Estimates for ideal, clean interfaces

According to estimated r²SCAN+rVV10, the BaMg$_{2}$P$_{2}$(0001)/CaZnF$_{4}$(001) interface has a work of separation of 1 J/m².

At the estimated r²SCAN+rVV10 level, fluorite-structured BaF$_{2}$(110) with a Cu(001) overlayer (remark: this method failed a lab check: a work of adhesion's change between two substrates) shows a work of separation of 0.4 J/m².

At the estimated r²SCAN+rVV10 level, the Tc(0001)/PtGe$_{2}$(010) interface shows a work of separation of 3.1 J/m².

According to estimated r²SCAN+rVV10, the CuAu$_{3}$(111)/tetragonal MoO$_{2}$(100) interface has a work of separation of 0.9 J/m².